Values estimated by a neural network for materials that may not exist.

[ML-r²SCAN+rVV10] a-Si₀.₇₂P₀.₂Mg₀.₀₈O₂.₀₂ (remark: a learned potential made the glass): formation energy E_f = -2.8 eV/atom
[ML-r²SCAN+rVV10] amorphous Bi50In45Sb5 oxide (remark: a learned potential made the glass): formation energy E_f = -1.6 eV/atom